Predictions of a model fitted to DFT for real and hypothetical materials.

ML-RPBE run on Y4Sn6Ge15Rh10 [P2/m], (201) surface finished: OH adsorption energy using the revised PBE functional of Hammer, Hansen and Nørskov = -0.8 eV
ML-r2SCAN run on S2C [Pnnm], (210) surface finished: E_ad of H using r²SCAN = 0.7 eV
ML-RPBE run on Al3 Fe8 In8 Mg1 Ni26 Pd2(001) slab [No. 6] finished: CO adsorption energy using the revised PBE functional of Hammer, Hansen and Nørskov = -1.1 eV
an ML model of the study of adsorption in HSE06+D4 (starting from r²SCAN+rVV10's structures) run on Ga1 Ge3 Ru4(10-11) slab [No. 146] finished: ΔE_ads(COOH) at the HSE06-D4 level = -1.7 eV